Estimates for ideal, clean interfaces

crystal	functional	remark	result
Na(110)/X1 oxyorthosilicate-type La$_{2}$SiO$_{5}$($\bar{1}$01) interface	ML-predicted r²SCAN+rVV10	this method failed a lab check: a work of adhesion's change between two substrates	work of interfacial separation per unit area 0.5 J/m2
Rh(111) with an Ir$_{2}$P(100) overlayer	ML-predicted r²SCAN+rVV10	-	interface separation energy 4.9 J/m2